Surrogate-model predictions

formula & theory & remark & work of separation [J/m²] \\
\hline
P213 PtAl(110)/P-6m2 WC(11-20) & ML-estimated r²SCAN+rVV10 & - & 4.01 \\
Fm-3m Rh(100)/I4/mmm K2MgH4(001) & ML-estimated r²SCAN+rVV10 & this method failed a lab check: work of separation & 1.24 \\
R-3m NaScO2(0001)/Fm-3m NaF(100) & ML-estimated r²SCAN+rVV10 & - & 0.46 \\
Fm-3m Ag(100)/Cmcm BaZnOS(010) & ML-estimated r²SCAN+rVV10 & this method failed a lab check: work of separation & 0.74 \\
P63/mmc Hf(0001) on I-42d CuInSe2(110) & ML-estimated r²SCAN+rVV10 & this method failed a lab check: work of separation & 2.49 \\
Fm-3m GeTe(110) on F-43m CdSe(110) & ML-estimated r²SCAN+rVV10 & - & 0.65 \\
Pnma Pt3Ge2(100)/I-42m Cu2CdSiTe4(110) & ML-estimated r²SCAN+rVV10 & this method failed a lab check: work of separation & 1.67 \\
Fm-3m ZrC(100)/I4/mcm V5Si3(100) & ML-estimated r²SCAN+rVV10 & - & 4.71 \\
Pn-3m Cu2O(111)/P-3m1 CaO2H2(0001) & ML-estimated r²SCAN+rVV10 & - & 0.4 \\
Cmcm Nb2B3(010)/C2/c Ta2O5(111) & ML-estimated r²SCAN+rVV10 & this method failed a lab check: work of separation & 2.82 \\
Pm-3m TmMg(100)/Cmcm HfSi2(010) & ML-estimated r²SCAN+rVV10 & - & 4.04 \\
P-3m1 PdTe2(0001)/I41md NbAs(001) & ML-estimated r²SCAN+rVV10 & - & 2.73 \\
I4/mmm Ba2ZrO4(110)/R-3m RbTmO2(0001) & ML-estimated r²SCAN+rVV10 & - & 0.23 \\
Sr(111)/MoSi2(101) (molybdenum disilicide type) & ML-estimated r²SCAN+rVV10 & this method has passed no lab check, and failed one on pairs that react & 2.12 \\
I4/mmm Ba2ZnN2(001)/Fm-3m CaO(100) & ML-estimated r²SCAN+rVV10 & - & 0.65 \\
Pnma Ni2Ge(001)/Fm-3m TiC(100) & ML-estimated r²SCAN+rVV10 & - & 3.03 \\
Pnma PdSi(111) on Cmmm Ta5B6(010) & ML-estimated r²SCAN+rVV10 & - & 3.7 \\
P6/mmm YGa2(0001) on Fd-3m C(111) & ML-estimated r²SCAN+rVV10 & this method failed a lab check: work of separation & 4.64 \\
Fm-3m ScS(100) on P63/mmc Nb4AlC3(0001) & ML-estimated r²SCAN+rVV10 & - & 2.28 \\
Ibam SiSe2(100)/F-43m CdSe(100) & ML-estimated r²SCAN+rVV10 & - & 0.21 \\
Pmc21 InGaN2(010) [wurtzite (10-10)]/R3m BaTiO3(11-20) & ML-estimated r²SCAN+rVV10 & - & 1.78 \\
P21/c MoO2(10-1)/P63/mmc AgCoO2(0001) & ML-estimated r²SCAN+rVV10 & this method failed a lab check: work of separation & 1.27 \\
Pb(001) on NbO(110) (niobium monoxide structure) & ML-estimated r²SCAN+rVV10 & this method has passed no lab check, and failed one on pairs that react & 1.79 \\
Pbcn Mo2C(111) on P4/mmm TiAl(001) & ML-estimated r²SCAN+rVV10 & - & 4.68 \\